# Neural-network predictions

We ran ML-HSE06 on a learned potential's paths on migration of the N interstitial in ordered Hf2.625Zr0.375N4 (P-1) (ion charge: 3, path: the easiest) and found that its E_m is 1.5 eV.
When melt-quenched amorphous Si–Te–Se (38 at.% Si, 6 at.% Te and 56 at.% Se) is calculated with ML-r2SCAN with HSE06's shift (remark: a learned potential made the glass; this method failed a lab check), the estimated Tauc gap is 2.3 eV.
We ran ML-r2SCAN+rVV10 on the fluorite-type CoSi2(111)–Cd(0001) interface (remark: this method failed a lab check) and found that its interface separation energy is 1.6 J/m².
We ran ML-HSE06, on the structure from r2SCAN+D4 on BeAlBS4 (I-4) and found that its HSE06 electronic dielectric constant is 5.0.
When amorphous Co45Si35W20 oxide is calculated with ML-r2SCAN+rVV10 (remark: a learned potential made the glass), the ΔE_form is -2.4 eV/atom.
We ran ML-r²SCAN on the La-Ag-Ca compound La2Ag2Ca3 (C2/m) and found that its plasma frequency ω_p is 2.2 eV.
We ran ML-r2SCAN+rVV10 on R-3m SmSI(0001) on F-43m BN(110) (remark: this method failed a lab check) and found that its work of separation per unit area is 0.2 J/m².
When Zr on the Pb site in lead zirconium oxide PbZrO4 (Pnc2) (in the growth that favours it most) is calculated with ML-r2SCAN with HSE06 band edges (remark: further charges may be stable), the formation energy with the Fermi level at midgap is 0.0 eV.
We ran ML-r²SCAN on melt-quenched amorphous Si-Zr-B-O-N (cation ratio Si:Zr:B = 63:24:13, N/(N+O) = 0.29) (remark: a learned potential made the glass) and found that its static dielectric constant is 8.
We ran ML-r2SCAN+rVV10 on Pm-3m Cu3Au(110) on Pnma SrV2O6(100) (remark: this method failed a lab check) and found that its work of separation per unit area is 0.9 J/m².
We ran ML-r²SCAN on amorphous Ni53P38Ga9 (remark: a learned potential made the glass) and found that its ΔE_form is -0.3 eV/atom.
We ran ML-r²SCAN on melt-quenched amorphous Al-Si-La-O-N (cation ratio Al:Si:La = 58:37:5, N/(N+O) = 0.13) (remark: a learned potential made the glass) and found that its energy of formation per atom is -2.8 eV/atom.
We ran ML-r2SCAN+rVV10 on an AgPd2PSe4(001) slab (I-42m) and found that its γ_surf is 0.4 J/m².
When the Ba-Ni-Ga compound Ba2Ni3Ga5 (Ibam) is calculated with ML-r²SCAN, the bulk elastic modulus is 66 GPa.
When the β-(Al0.75In0.25)2O3/β-Al0.75In0.25GaO3 heterojunction, strained to β-AlGaO3 (010) is calculated with an ML model of a dielectric-dependent hybrid+SOC (remark: this method failed a lab check), the E_v(β-Al1.5In0.5O3) - E_v(β-Al0.75In0.25GaO3) is -0.2 eV.
When amorphous Nb88Ge12 oxide is calculated with ML-r2SCAN with HSE06's shift (remark: a learned potential made the glass; this method failed a lab check), the estimated Tauc gap is 4.2 eV.